Estimates, from a fitted model

For each compound: ML-estimated highest phonon frequency [cm⁻¹]; ML-estimated room-temperature thermal conductivity [W/mK]; ML-estimated Young's modulus [GPa]; ML-estimated energy of formation [eV atom⁻¹]
K5WNO4 945 1.2 37.1 -1.68
Ti0.8Sc0.2O2 834 3.3 232 -3.37
RbTaGe3PbO10 972 1.3 91 -2.12
Fe0.75Ga0.25CO3 1509 3.1 118 -1.61
Ni2LaSbO6 714 3.9 183 -2.10
Ga2V0.21Ti6.79O6 (C2/m) 594 3.3 223 -2.32
Mn3Si2Te5.52S0.48 516 1.7 38.4 -0.40
calcium gold fluoride CaAu2F8 618 1.2 29.1 -1.95
cubic thallium platinum carbide TlPt3C (Pm-3m) 516 10 127 0.05
strontium nickel hydride Sr2Ni3H10 1713 18 94 -0.33
TlFe(AsO3)2 880 2.1 68 -1.42
In2CoWO7 836 2.9 178 -1.90
CsZnF3 (Pm-3m) 364 2.8 85 -2.87
SrAlCd2InAs4 328 1.1 70 -0.54
AlAs0.8N0.2 583 7.9 115 -0.66
rhodium germanide Rh3Ge7 293 3.8 182 -0.36
PAuC2 1763 8.0 56 0.49
hexagonal titanium carbide TiC12 (P6/mmm) 1541 65 347 0.03
Na2P2O4 1038 3.1 49.0 -2.23
ZnP2O4 1070 2.6 58 -2.02
TmSeF 348 4.2 96 -3.11
Mn4Nb1.9Ta0.1O9 (P-3c1) 782 3.0 145 -2.48
cesium gold oxide CsAuO2 665 2.2 28.6 -0.90
K2Ni(SeO4)2 893 2.1 50 -1.34